Surrogate-model predictions

estimated HSE06 predicts that the first-neighbour pair formed by the Si_Al substitutional defect and the Mo-on-Al substitution in α-Al2O3 has an energy lowering upon pairing, Mo_Al(-1) + Si_Al(+1) → Mo_Al–Si_Al(0) of 0.71 eV. surrogate HSE06 gives a Li_i interstitial next to interstitial Na in zinc-blende GaP a binding energy (positive if they attract) (between neutral defects) of -0.08 eV. ML-HSE06 gives Br on O's site next to W on Hf's site in baddeleyite-type HfO2 (remark: shallow levels aren't counted) a thermodynamic +2/+1 level above the valence band of 3.08 eV. ML-estimated HSE06 gives the nearest-neighbour pair of Mn at an interstitial site and the In-on-Ga substitution in wurtzite GaN a complex binding energy, In_Ga(0) + Mn_i(+2) → In_Ga–Mn_i(+2) of 0.05 eV.